Compound; Space group; Functional; Result
Tl₂Sb₅Te₈As₅S₈; P4̄2m; ML-r2SCAN+rVV10; 33 component of the elastic stiffness tensor in Voigt notation 30 GPa
NaNp₂NiPd₇Se₈; Pmmn; ML-r²SCAN; density of electronic states at εF 0.336 per eV per atom
Ni₂₄RuSi₇; Pm3̄m; ML-GGA-PBEsol; ferromagnetic stabilization energy relative to the lowest competing magnetic order 1 meV per magnetic atom
Ni₃ZrS₅; P6₃mc; ML-r2SCAN+rVV10; crystallographic density Dx 4.77 g/cm^3
Ca4TaV3Co2S6; P-6m2; ML-r²SCAN; total density of states (TDOS) at EF 0.276 per eV per atom
Ag3GeP7; P21/m; ML-r²SCAN; F_vib(100 K) 40.3 meV atom⁻¹
SrInO₃; C2/m; ML-r²SCAN; r2SCAN band gap without spin-orbit coupling 2.48 eV
Hf₆Sc₁₁Tl₂Se₆O₁₂; R3m; ML-r²SCAN; 12 component of the elastic stiffness tensor in Voigt notation 65 GPa
Zn₂AuH₆; P1̄; ML-r²SCAN; universal anisotropic index 3.8
V4PtNi3; Im-3m; ML-r²SCAN; cohesive energy of the solid 5.02 eV/atom
In₅RuRe₆; Cmmm; ML-r²SCAN; quasi-static Q_LSPR (−ε1/ε2) at 633 nm 0.04
Y₃PdIn₃Si₂; P6̄2m; ML-r²SCAN; max. plasma freq. 3.31 eV